Machine-learning estimates, not calculations

{"compound": "Al(111)/LiYF4(112) (scheelite structure) stack", "method": "ML-predicted r²SCAN+rVV10", "remark": "this method failed a lab check: a work of adhesion's change between two substrates", "work of separation [J/m²]": 0.37}
{"compound": "CuZn(110)/YPO4(100) (zircon structure) stack", "method": "ML-predicted r²SCAN+rVV10", "remark": "this method failed a lab check: a work of adhesion's change between two substrates", "work of separation [J/m²]": 0.63}
{"compound": "ZrIr3(100) with a NbIr3(110) overlayer", "method": "ML-predicted r²SCAN+rVV10", "work of separation [J/m²]": 5.95}
{"compound": "AgGaSe2(101) with a ZrNi3(10-10) overlayer", "method": "ML-predicted r²SCAN+rVV10", "remark": "this method failed a lab check: work of separation", "work of separation [J/m²]": 2.29}
{"compound": "RbI(110) with a ThCu2P2(10-11) overlayer", "method": "ML-predicted r²SCAN+rVV10", "work of separation [J/m²]": 0.53}
{"compound": "Rh(111)/Mo2B(101) (CuAl2 structure) stack", "method": "ML-predicted r²SCAN+rVV10", "remark": "this method has passed no lab check, and failed one on pairs that react", "work of separation [J/m²]": 5.14}
{"compound": "TmAu(111) with a Ni3P(110) overlayer", "method": "ML-predicted r²SCAN+rVV10", "work of separation [J/m²]": 2.77}
{"compound": "GeAsSe(001) with a Ta2Se3(10-1) overlayer", "method": "ML-predicted r²SCAN+rVV10", "remark": "this method failed a lab check: work of separation", "work of separation [J/m²]": 0.28}
{"compound": "CdAs2O6(10-10) with a Ti5Si4(001) overlayer", "method": "ML-predicted r²SCAN+rVV10", "remark": "this method failed a lab check: work of separation", "work of separation [J/m²]": 4.2}
{"compound": "BaZrO3(100) with a Cu2CdSnTe4(001) overlayer", "method": "ML-predicted r²SCAN+rVV10", "work of separation [J/m²]": 0.8}
{"compound": "ScPt(111) with a TaSi2(0001) overlayer", "method": "ML-predicted r²SCAN+rVV10", "work of separation [J/m²]": 3.6}
{"compound": "LaVO4(001) with a rock-salt NbN(100) overlayer", "method": "ML-predicted r²SCAN+rVV10", "remark": "this method failed a lab check: work of separation", "work of separation [J/m²]": 1.62}